| formula | functional | remark | electron barrier from the first layer into the second [eV] |
|---|---|---|---|
| interface of Ga0.375Al0.625As with InP on InP(001) | ML-HSE06 + spin-orbit coupling | this method failed a lab check | -0.44 |
| GaP0.6875Sb0.3125/In0.1875Ga0.8125P on GaAs(110) | ML-HSE06 + spin-orbit coupling | this method failed a lab check | -0.10 |
| interface of InP0.5As0.5 with Al0.9375In0.0625Sb on InAs(110) | ML-HSE06 + spin-orbit coupling | this method failed a lab check | 1.16 |
| interface of Zn0.1875Cd0.5625Mg0.25Te with Mg0.875Hg0.125Te on MgTe(001) | ML-HSE06 + spin-orbit coupling | this method failed a lab check | 0.31 |
| In0.375Al0.625P/GaAs on InP(001) | ML-HSE06 + spin-orbit coupling | this method failed a lab check | -0.30 |
| GaAs0.25Sb0.75/In0.5Al0.5P on In0.432Ga0.568As(110) | ML-HSE06 + spin-orbit coupling | this method failed a lab check | 0.03 |
| interface of Al0.875In0.125N with Zn0.8125Mg0.1875O on Cd0.1875Zn0.8125O(0001) | ML-HSE06 + spin-orbit coupling | this method failed a lab check | -0.74 |
| ZnS0.3125Se0.6875/Hg0.5625Mg0.4375S on Zn0.4375Mg0.5625Se(001) | ML-HSE06 + spin-orbit coupling | this method failed a lab check | -0.94 |
| interface of GaAs with In0.5625Al0.25Ga0.1875P on In0.125Ga0.875As(001) | ML-HSE06 + spin-orbit coupling | this method failed a lab check | 0.33 |
| interface of Ga0.1875In0.8125As with In0.625Al0.375P0.6875Sb0.3125 on GaSb(001) | ML-HSE06 + spin-orbit coupling | this method failed a lab check | 0.85 |
| InAs0.5625P0.4375/Cd0.125Mg0.875S0.3125Se0.6875 on InP(001) | ML-HSE06 + spin-orbit coupling | this method failed a lab check | 0.89 |
| Si0.9375Ge0.0625/Si0.875Ge0.0625Sn0.0625 on Si0.75Ge0.25(110) | ML-HSE06 + spin-orbit coupling | this method failed a lab check | 0.00 |